Estimated by a model fitted to DFT

Crystal  Symmetry  Case  Method  Remark  Result
monoclinic ZrO2  -  In–Se defect pair (In_Zr–Se_O)  ML-HSE06  -  association energy (positive means attraction) for In_Zr[−] + Se_O[0] ⇌ (In_Zr-Se_O)[−] 0.5 eV
4H-SiC  P63mc  Mg on Si's site next to S on Si's site  ML-estimated HSE06  -  association energy (positive means attraction) for Fermi level at the conduction band minimum 0.61 eV
α-Al2O3  No. 167  In–La defect pair (In_Al–La_Al)  estimated HSE06  -  association energy (positive means attraction) for neutral defects 0.12 eV
alpha-quartz SiO2  -  Na–O defect pair (Na_Si–O_i)  ML-estimated HSE06  -  association energy (positive means attraction) for Na_Si[+] + O_i[0] ⇌ (Na_Si-O_i)[+] 3.09 eV
alpha-GaN  -  Sc–Cu defect pair (Sc_Ga–Cu_i)  ML-estimated HSE06  shallow levels aren't counted  (2+/+) level relative to the valence band maximum 0.62 eV
HfO2  No. 29  B–vacancy defect pair (B_Hf–Vac_O)  surrogate HSE06  -  association energy (positive means attraction) for Fermi level at the host's own trapped hole's level 0.86 eV
hexagonal BN  -  Si–Y defect pair (Si_B–Y_B)  ML-estimated HSE06  shallow levels aren't counted  (+/0) level relative to the valence band maximum 3.3 eV
wurtzite AlN  -  Li–C defect pair (Li_Al–C_i)  ML-estimated HSE06  -  association energy (positive means attraction) for neutral defects 4.95 eV
2H-MoS2  P63/mmc  Na on Mo's site next to a vacancy of Mo  estimated HSE06  -  association energy (positive means attraction) for neutral defects 2.46 eV
rutile TiO2  No. 136  I diffusing interstitially, q=+1  estimated r²SCAN  -  migration barrier 1.1 eV
rutile GeO2  -  P–Cr defect pair (P_O–Cr_i)  ML-HSE06  -  association energy (positive means attraction) for neutral defects 2.27 eV